Estimates for ideal, clean interfaces

{"formula": "Fm-3m Al(100) on Pnma Ru2Si(001)", "xc": "ML-predicted r2SCAN+rVV10", "work of separation [J m⁻²]": 3.59}
{"formula": "CuZn(110) coating on Mo-terminated CuAl2-structured Mo2B(001)", "xc": "ML-predicted r2SCAN+rVV10", "remark": "this method has passed no lab check, and failed one on pairs that react", "work of separation [J m⁻²]": 3.71}